{"compound": "As", "space_group": "R-3m", "system": "Si as a dilute alloying solute", "method": "ML-r2SCAN+rVV10", "solution energy relative to the elemental solute [eV]": 0.36}